# Estimates from a network trained on simulations for real and hypothetical materials (not calculations)

ML-r²SCAN run on Th2MnAl2Ni2 (space group P4/mmm) finished: resistivity ρ at 300 K = 61 μΩ·cm
ML-DD-r2SCANH with spin-orbit coupling run on Y2Zr3S9 (space group R-3m) finished: estimated bandgap = 2.22 eV